According to ML-DFT (r2SCAN), Pt/Zr site exchange in PtZr4 (I41/acd) (charge: 0) has an E_f (close antisite pair) of 1.61 eV. At the ML-DFT (r2SCAN) level, Mo/Ba site exchange in BaMoO4 (I41md) (charge: 0) shows an E_f (close antisite pair) of 6.15 eV. According to ML-DFT (r2SCAN), Se and Hf on each other's sites in Hf4Zr2Se3N6 (C2221) (charge: 0) has an E_f (close antisite pair) of 8.45 eV. According to ML-r2SCAN+rVV10, Sb/Al site exchange in Ni9Al2Sb (P4/mmm) (charge: 0) has an E_f (close antisite pair) of 0.43 eV. At the ML-DFT (r2SCAN) level, C and N on each other's sites in YbCN2 (Pnma) (charge: 0) shows an E_f (close antisite pair) of 1.96 eV. At the ML-r2SCAN+U level, Sn/Sr site exchange in Sr2Mn2SnO8 (C2/m) (charge: 0) shows an E_f (close antisite pair) of 3.14 eV. At the ML-DFT (r2SCAN) level, Bi/Lu site exchange in EuGd2Lu7Bi14O36 (P-3c1) (charge: 0) shows an E_f (close antisite pair) of 0.70 eV. At the ML-DFT (r2SCAN) level, In/Pt site exchange in GaPtIn (Pnma) (charge: 0) shows an E_f (close antisite pair) of 1.77 eV. At the ML-DFT (r2SCAN) level, Ba/Cu site exchange in Ba2Cu5F14 (C2/c) (charge: 0) shows an E_f (close antisite pair) of 2.40 eV. According to ML-DFT (r2SCAN), W/Mo site exchange in ZnBeWMoN4 (P3m1) (charge: 0) has an E_f (close antisite pair) of -0.30 eV. According to ML-DFT (r2SCAN), Pd/Ni site exchange in Ni3PdN (Cmmm) (charge: 0) has an E_f (close antisite pair) of 0.53 eV. At the ML-r2SCAN+rVV10 level, Sn/Y site exchange in Sn2YGaTe5 (Cmc21) (charge: 0) shows an E_f (close antisite pair) of 0.36 eV. According to ML-DFT (r2SCAN), Cu/Pd site exchange in Cu3Pd (Cmcm) (charge: 0) has an E_f (close antisite pair) of 0.15 eV. According to ML-r2SCAN+U, Ca/Sc site exchange in Ca2ScGaO5 (Ima2) (charge: 0) has an E_f (close antisite pair) of 1.90 eV. According to ML-DFT (r2SCAN), Ti/V site exchange in TiV4C4N (C2/m) (charge: 0) has an E_f (close antisite pair) of -0.07 eV. At the ML-DFT (r2SCAN) level, Rh/Ni site exchange in La2NiRh (P21/m) (charge: 0) shows an E_f (close antisite pair) of 0.20 eV. At the ML-DFT (r2SCAN) level, Ni/Hf site exchange in HfNi2 (Fd-3m) (charge: 0) shows an E_f (close antisite pair) of 1.49 eV. At the ML-DFT (r2SCAN) level, Tl/Te site exchange in TlHf3Te2 (P4/mmm) (charge: 0) shows an E_f (close antisite pair) of 1.07 eV. According to ML-DFT (r2SCAN), W/Mo site exchange in MoW3 (P63/mmc) (charge: 0) has an E_f (close antisite pair) of 0.12 eV. According to ML-DFT (r2SCAN), Sn/Sr site exchange in Sr4Sn5Si2 (P2/m) (charge: 0) has an E_f (close antisite pair) of 2.08 eV. At the ML-DFT (r2SCAN) level, Ga/Nb site exchange in Nb3Ga7 (Im-3m) (charge: 0) shows an E_f (close antisite pair) of 2.38 eV. At the ML-DFT (r2SCAN) level, Pd/Zn site exchange in ZnPdF6 (R-3) (charge: 0) shows an E_f (close antisite pair) of 2.42 eV. At the ML-r2SCAN+rVV10 level, Mn/W site exchange in Mn2WO5 (P21/c) (charge: 0) shows an E_f (close antisite pair) of 2.63 eV. At the ML-r2SCAN+rVV10 level, W and Ti on each other's sites in TiW2O8 (P-3m1) (charge: 0) shows an E_f (close antisite pair) of 2.17 eV. At the ML-DFT (r2SCAN) level, Cu/Ta site exchange in TaCu (P4/nmm) (charge: 0) shows an E_f (close antisite pair) of 1.67 eV. According to ML-DFT (r2SCAN), Al/O site exchange in Rh2OAl (Fm-3m) (charge: 0) has an E_f (close antisite pair) of 4.61 eV. At the ML-r2SCAN+rVV10 level, Sn/Ca site exchange in Ca3Mg2SnS4 (Amm2) (charge: 0) shows an E_f (close antisite pair) of 1.86 eV. According to ML-r2SCAN+rVV10, Ge and Ga on each other's sites in GaGeTe3 (P-31m) (charge: 0) has an E_f (close antisite pair) of 1.04 eV. According to ML-DFT (r2SCAN), In and Sr on each other's sites in Sr3MgIn2 (P4/mmm) (charge: 0) has an E_f (close antisite pair) of 1.52 eV. According to ML-DFT (r2SCAN), Ag/Bi site exchange in AgNi9Bi2 (P4/mmm) (charge: 0) has an E_f (close antisite pair) of 0.10 eV. At the ML-DFT (r2SCAN) level, Ge/Ti site exchange in Ti3GeN (Pm-3m) (charge: 0) shows an E_f (close antisite pair) of 3.82 eV. According to ML-DFT (r2SCAN), Fe/Sm site exchange in Sm4Fe2O9 (P21/c) (charge: 0) has an E_f (close antisite pair) of 2.49 eV.